Machine-learning estimates, not calculations

TiGe<sub>2</sub>(001) grown on CuAu(001) was studied in ML-r2SCAN+rVV10, where its work of separation equals 2.85 J/m².
Within ML-r2SCAN+rVV10, Sc<sub>2</sub>C(0001) grown on Cu<sub>2</sub>CdGeSe<sub>4</sub>(001) (remark: this method failed a lab check: work of separation) is found to have a work of separation of 2.49 J/m².